| crystal | method | remark | static relative permittivity |
|---|---|---|---|
| amorphous AlTiOxNy (Al:Ti = 68:32, O:N = 60:40) | ML-DFT (r2SCAN) | a learned potential made the glass | 15 |
| amorphous Ge39Te31S30 | ML-DFT (r2SCAN) | a learned potential made the glass | 17 |
| amorphous Ti53Si47 oxide | ML-DFT (r2SCAN) | a learned potential made the glass | 10 |
| amorphous As13Se51Ta36 | ML-DFT (r2SCAN) | a learned potential made the glass | 17 |